ZrAu in contact with amorphous SiO2 / ML-r2SCAN (remark: a learned potential made the glass) / W_sep (unrelaxed) 1.3 J/m2